Machine-learning estimates, not calculations

Hf0.5Zr0.5O2 in hafnia's polar orthorhombic form, with Hf and Zr in alternate (001) planes, Sc_Hf-O_i complex; ML-predicted HSE06; binding energy of the complex formed via Sc_Hf(-1) + O_i(-2) → Sc_Hf–O_i(-3) -0.04 eV
theta-Al2O3 in C2/m, Ga_Al-Ta_Al pair; estimated HSE06 (remark: shallow levels aren't counted); transition level above valence band (-1/-2) 6.4 eV
rhombohedral LaAlO3, W_La-Mn_i complex; estimated HSE06; complex binding energy for total charge -1 2.04 eV
crystalline InGaZnO4, with Ga and Zn ordered in rows, nearest-neighbour configuration of the F_O substitutional defect and Be at an interstitial site; surrogate HSE06; neutral complex dissociation energy -0.51 eV
AlN, As(i) with charge +3, wurtzite; estimated r2SCAN; migration barrier 1.63 eV
silicon, substitutional Pd on the Si site immediately neighbouring a single Te atom replacing Si; estimated HSE06 (remark: shallow levels aren't counted); +1/0 level, VBM-referenced 0.69 eV
α-quartz SiO2, As on Si's site next to Ca on Si's site; ML-HSE06; neutral-state association energy 3.96 eV
HfSiO4 in I41/amd, C_Hf-V_Hf pair; ML-HSE06 (remark: shallow levels aren't counted); (+1/0) level measured from the valence band maximum 0.89 eV
Sc2O3, F_O + V_O complex carrying total charge +1, bixbyite; surrogate r2SCAN; energy barrier for diffusion (excluding formation) 2.24 eV
sinoite (Si2N2O), first-neighbour pair formed by S occupying one N site and substitutional Ti on the Si site; ML-predicted HSE06; binding energy when E_F lies at mid-gap 0.35 eV
rock-salt MgO, Zr_Mg-Be_i complex; ML-HSE06 (remark: shallow levels aren't counted); distance of the +1/0 level below the conduction band 0.9 eV
zinc-blende GaP, Lu on Ga's site next to a vacancy of P; surrogate HSE06 (remark: shallow levels aren't counted); transition level above valence band (-2/-3) 2.12 eV
ZnO in P6₃mc, vanadium diffusing interstitially, wurtzite, 4+ charge state; ML-predicted r²SCAN; migration barrier 1.39 eV
InP, -3 state of In-site Al with an adjacent In vacancy, zinc-blende; ML-predicted r2SCAN; hopping barrier for long-range diffusion 2.2 eV
zinc-blende ZnS, magnesium replacing a zinc atom paired with a titanium atom occupying a zinc site; estimated HSE06 (remark: shallow levels aren't counted); position of the +1/0 level above the VBM 2.1 eV
quartz-type GeO2, interstitial sodium beside chlorine replacing an oxygen atom; ML-HSE06; binding energy (positive if they attract) (between neutral defects) 2.12 eV
Cu2O in Pn-3m, substitutional Zn on the Cu sublattice beside C at a Cu site; ML-HSE06; binding energy (positive if they attract) (C_Cu(0) + Zn_Cu(0) → C_Cu–Zn_Cu(0)) 1.02 eV
wurtzite GaN, P-on-Ga substitution in the first coordination shell of O at a site normally held by N; estimated HSE06 (remark: shallow levels aren't counted); (+3/+1) level measured from the valence band maximum 1.81 eV
BN, Ba(B) diffusing via V(B), q = -4, zinc-blende; ML-estimated HSE06; activation energy for migration 3.81 eV
monoclinic HfO2, single N atom replacing O and the Hf_i defect side by side; ML-HSE06; binding energy of the pair in charge state +1 1.08 eV
rock-salt TiN, Se_N bound to a nearest-neighbour N vacancy; ML-estimated r2SCAN; migration barrier 3.72 eV
4H-SiC, B_C-Ru_Si pair; ML-predicted HSE06; pair binding energy (B_C(-1) + Ru_Si(+2) → B_C–Ru_Si(+1)) 1.91 eV
fluorite CaF2, Re_Ca-Cu_i pair; surrogate HSE06 (remark: shallow levels aren't counted); transition level above valence band (+4/+3) 2.63 eV
zinc-blende BAs, La replacing a B atom next to a H_i interstitial; ML-estimated HSE06 (remark: shallow levels aren't counted); thermodynamic +1/-1 level above the valence band 1 eV
rhombohedral YOF, Br atom at an interstitial site, q = -1; surrogate r2SCAN; migration barrier 1.19 eV
TaN in P-6m2, I_N + V_N complex, WC-type; estimated r2SCAN; rate-limiting migration barrier 5.07 eV
bixbyite In2O3, Mn replacing an In atom paired with substitutional N on the O sublattice; estimated HSE06; defect-pair binding energy for Mn_In(+1) + N_O(+4) → Mn_In–N_O(+5) -0.45 eV
monoclinic ZrO2, first-neighbour pair formed by I occupying one O site and Ca at a site normally held by Zr; estimated HSE06; energy gain upon Ca_Zr(-2) + I_O(+1) → Ca_Zr–I_O(-1) 1.01 eV
bulk 2H-WSe2, La_W substitution beside calcium replacing a tungsten atom; ML-estimated HSE06 (remark: shallow levels aren't counted); CBM-referenced depth of ε(-2/-3) 0.12 eV
GaAs in F-43m, migration of interstitial Cr, zinc-blende, charge +2; ML-predicted r2SCAN; migration energy 0.72 eV
fcc Ni, Ru_Ni–V_Ni pair; estimated r2SCAN; energy barrier for diffusion (excluding formation) 1.44 eV
ceria (CeO2) in Fm-3m, Sc-on-Ce substitution adjacent to Sn on the Ce sublattice; estimated HSE06 (remark: shallow levels aren't counted); energy of the +1/-1 transition above the valence band top 0.93 eV